Estimated by a model fitted to DFT

{"formula": "Y2O3", "sg": "Ia-3", "case": "interstitial Pd, q = +3, bixbyite", "xc": "ML-predicted HSE06", "migration energy [eV]": 1.72}
{"formula": "m-HfO2", "case": "one Fe atom in an interstitial position directly beside the Li interstitial", "xc": "estimated HSE06", "binding energy of the +5 complex [eV]": -0.58}
{"formula": "zircon, ZrSiO4", "case": "C_Zr-Mn_i complex", "xc": "estimated HSE06", "fixed-charge binding energy (q = +1) [eV]": 2.61}
{"formula": "4H-SiC", "case": "Cl at a C site next to a Ti_C substitution", "xc": "estimated HSE06", "pair binding energy (Cl_C(-1) + Ti_C(0) → Cl_C–Ti_C(-1)) [eV]": 0.53}
{"formula": "β-Ga2O3", "case": "complex of a Ca atom occupying a Ga site and Nb replacing a Ga atom", "xc": "ML-HSE06", "remark": "shallow levels aren't counted", "position of the +1/0 level above the VBM [eV]": 3.3}
{"formula": "zinc-blende CdTe", "case": "interstitial Hf in the +4 charge state", "xc": "ML-predicted r2SCAN", "migration enthalpy [eV]": 1.48}
{"formula": "wurtzite AlN", "case": "Ca on Al's site next to interstitial K", "xc": "ML-HSE06", "binding energy when E_F lies at mid-gap [eV]": 0.79}
{"formula": "Hf0.5Zr0.5O2 in hafnia's polar orthorhombic form, with Hf and Zr in alternate (001) planes", "case": "interstitial nitrogen beside substitutional aluminum on the zirconium sublattice", "xc": "ML-estimated HSE06", "binding energy of the -2 complex [eV]": 0.13}
{"formula": "bulk 2H-WS2", "case": "Br on interstitial sites with charge -1", "xc": "ML-HSE06", "rate-limiting migration barrier [eV]": 1.01}
{"formula": "zinc-blende GaSb", "case": "nearest-neighbor pair of a silicon atom occupying an antimony site and a Ba_Ga substitution", "xc": "ML-predicted HSE06", "remark": "shallow levels aren't counted", "position of the -1/-2 level above the VBM [eV]": 0.27}
{"formula": "wurtzite BeO", "case": "complex of a vacancy on the O site and a Cl_i interstitial", "xc": "ML-predicted HSE06", "remark": "shallow levels aren't counted", "+1/0 level, VBM-referenced [eV]": 5.94}
{"formula": "α-GaN", "case": "Cl at a N site paired with a Mo_Ga substitution", "xc": "ML-HSE06", "remark": "shallow levels aren't counted", "E(+5/+4) − E_VBM [eV]": 0.05}
{"formula": "zinc-blende GaP", "case": "nearest-neighbour configuration of Ti at a site normally held by Ga and the Te-on-P substitution", "xc": "estimated HSE06", "energy gain upon Te_P(+1) + Ti_Ga(-1) → Te_P–Ti_Ga(0) [eV]": 0.83}
{"formula": "cubic BAs", "sg": "F-43m", "case": "substitutional Se on the As sublattice paired with Si on the As site", "xc": "ML-predicted HSE06", "binding energy for E_F pinned at mid-gap [eV]": 0.43}
{"formula": "alpha-Al2O3", "sg": "R-3c", "case": "nearest-neighbor pair of a missing Al atom and substitutional Cu on the Al sublattice", "xc": "estimated HSE06", "remark": "shallow levels aren't counted", "0/-1 level, VBM-referenced [eV]": 1.48}
{"formula": "cuprite Cu2O", "case": "Be on Cu's site next to interstitial Cu", "xc": "estimated HSE06", "complex binding energy, Be_Cu(0) + Cu_i(0) → Be_Cu–Cu_i(0) [eV]": 1.61}
{"formula": "MgO", "sg": "Fm-3m", "case": "nearest-neighbor pair of interstitial Mn and interstitial Li", "xc": "surrogate HSE06", "binding energy (positive if they attract) (Li_i(+1) + Mn_i(0) → Li_i–Mn_i(+1)) [eV]": 0.19}
{"formula": "diamond cubic Si", "case": "nearest-neighbor pair of a H interstitial and Cr in place of one Si atom", "xc": "ML-estimated HSE06", "remark": "shallow levels aren't counted", "ε(0/-1) referenced to the valence band edge [eV]": 0.99}
{"formula": "beta-Si3N4", "sg": "P63/m", "case": "1NN complex of one C atom in place of a host Si atom with As substituting for N", "xc": "ML-predicted HSE06", "binding energy (positive if they attract) (As_N(+2) + C_Si(+1) → As_N–C_Si(+3)) [eV]": 2.65}
{"formula": "cubic BN", "case": "C_i interstitial beside Zn on the B site", "xc": "ML-predicted HSE06", "binding energy (positive if they attract) (Zn_B(-1) + C_i(+1) → Zn_B–C_i(0)) [eV]": 1.49}
{"formula": "rhombohedral YOF", "sg": "R-3m, #166", "case": "vanadium interstitial migration, q = +1", "xc": "surrogate HSE06", "migration barrier [eV]": 1.79}
{"formula": "crystalline InGaZnO4, with Ga and Zn ordered in rows", "case": "Ga substituting for Zn and a single Fe atom replacing Zn on neighbouring sites", "xc": "ML-estimated HSE06", "pair binding energy at total charge +2 [eV]": -0.33}
{"formula": "cubic GaAs", "case": "Ag_Ga-Nb_Ga pair", "xc": "surrogate HSE06", "remark": "shallow levels aren't counted", "transition level above valence band (-1/-2) [eV]": 1.27}
{"formula": "zinc-blende ZnTe", "case": "diffusing Sc interstitials in the +1 charge state", "xc": "ML-predicted r2SCAN", "migration barrier [eV]": 0.94}
{"formula": "ZrO2", "sg": "P42/nmc", "case": "+3 state of Ta(i), tetragonal", "xc": "surrogate HSE06", "activation energy for migration [eV]": 2.07}
{"formula": "rhombohedral perovskite LaAlO3", "case": "Ca_La-Hf_Al complex", "xc": "ML-estimated HSE06", "binding energy in the neutral charge state [eV]": 5.35}
{"formula": "InP", "sg": "F-43m", "case": "-1 state of Nb_In bound to a nearest-neighbour In vacancy, zinc-blende", "xc": "surrogate r2SCAN", "activation energy for migration [eV]": 1.76}
{"formula": "B3 AlAs", "case": "nearest-neighbour pair of the Ca-on-Al substitution and the Sc_Al substitutional defect", "xc": "ML-estimated HSE06", "remark": "shallow levels aren't counted", "0/-1 level relative to the VBM [eV]": 0.28}
{"formula": "sinoite (Si2N2O)", "case": "1NN complex of Cd at a site normally held by Si with S on the N sublattice", "xc": "surrogate HSE06", "remark": "shallow levels aren't counted", "thermodynamic 0/-1 level above the valence band [eV]": 1.61}
{"formula": "hexagonal La2O3", "sg": "P-3m1", "case": "complex of magnesium at a lanthanum site and zirconium at a lanthanum site", "xc": "estimated HSE06", "stabilization energy of the pair in Mg_La(+1) + Zr_La(+1) → Mg_La–Zr_La(+2) [eV]": 0.4}
{"formula": "SiO2", "case": "Sb atom at an interstitial site in the 0 charge state, α-quartz", "xc": "ML-estimated r2SCAN", "kinetic barrier to long-range diffusion [eV]": 0.64}
{"formula": "molybdenite (MoS2)", "sg": "P63/mmc", "case": "first-neighbour pair formed by F at a site normally held by S and substitutional Sr on the Mo site", "xc": "estimated HSE06", "energy lowering upon pairing, F_S(+1) + Sr_Mo(0) → F_S–Sr_Mo(+1) [eV]": 1.73}